SbTeI (R3m) was studied in ML-HSE06+D3, where its ε_s equals 36.3. Within ML-r2SCAN+U and HSE06, SnMgP4O12 (C2/c) is found to have an ε_s of 9.7. Sr6CdZrB6O18 (R-3) was studied in ML-r2SCAN, where its ε_s equals 12.1. Cu4MnSi2S7 (C2) was studied in ML-r2SCAN and PBEsol+U, where its ε_s equals 10.0.